Machine-learning estimates, not calculations

The 1NN complex of the Ag_Si substitutional defect with an extra F atom between lattice sites in 4H-SiC was studied in estimated HSE06 (remark: shallow levels aren't counted), where its position of the 0/-1 level above the VBM equals 1.24 eV.
Interstitial Fe atoms [+1] in monoclinic HfO2 was studied in estimated r2SCAN, where its migration barrier equals 2.88 eV.
The nearest-neighbour pair of one Co atom in an interstitial position and Sr on the Si sublattice in diamond cubic Si in Fd-3m was studied in ML-estimated HSE06 (remark: shallow levels aren't counted), where its transition level for +1/0 relative to the VBM equals 0.59 eV.
Within surrogate HSE06, W on the Hf sublattice paired with Be on the Hf sublattice at nearest-neighbour distance in hafnon, HfSiO4 (remark: shallow levels aren't counted) is found to have a -1/-2 ionization level above the VBM of 4.34 eV.
A complex of the H_i defect and an extra Cl atom between lattice sites at nearest-neighbour separation in rutile GeO2 was studied in ML-HSE06, where its binding energy (positive if they attract) (Fermi level at the valence band's top) equals -0.17 eV.
The Al_O-C_Al complex in alpha-Al2O3 in R-3c was studied in ML-estimated HSE06, where its stabilization energy of the pair in Al_O(+1) + C_Al(+1) → Al_O–C_Al(+2) equals 4.35 eV.
Substitutional Ta on the Ga sublattice next to interstitial N in hexagonal GaN was studied in estimated HSE06, where its E_B (neutral) equals 2.24 eV.
Within ML-predicted HSE06, a single Cd atom replacing Mg with a single As atom replacing O as its nearest neighbour in rock-salt MgO is found to have a binding energy of the complex formed via As_O(+3) + Cd_Mg(+1) → As_O–Cd_Mg(+4) of 0.24 eV.